Machine-learning estimates, not calculations

1. InGaZnO4 (P2/m), Hf on Ga's site next to Na on Ga's site, an ordered alloy: ML-estimated HSE06 binding energy at E_F = mid-gap 0.93 eV
2. litharge-type SnO, V_Sn vacancy beside Cd in place of one Sn atom: surrogate HSE06 (remark: shallow levels aren't counted) transition level below conduction band (-1/-2) 0.38 eV
3. α-quartz SiO2, Ga on Si's site next to Sc on Si's site: surrogate HSE06 binding energy for Ga_Si(-1) + Sc_Si(0) → Ga_Si–Sc_Si(-1) 0.66 eV
4. wurtzite GaN, one O atom in an interstitial position next to the B_Ga substitutional defect: estimated HSE06 (remark: shallow levels aren't counted) +2/+1 level relative to the VBM 0.17 eV
5. monoclinic HfO2 (P21/c), As on Hf's site next to N on O's site: ML-predicted HSE06 binding energy evaluated at the host's own trapped hole's level -0.12 eV
6. cubic Sc2O3, As_Sc-N_i complex: ML-HSE06 charge-conserving binding energy for As_Sc(0) + N_i(-3) → As_Sc–N_i(-3) 1.44 eV
7. 2H-WS2 (P63/mmc), complex of a Fe_W substitution and a vacancy on the W site: estimated HSE06 binding energy for Fe_W(0) + v_W(0) → Fe_W–v_W(0) 0.38 eV
8. YF3 (Pnma), Ge_int in the +4 charge state, orthorhombic: surrogate r2SCAN migration barrier 1.99 eV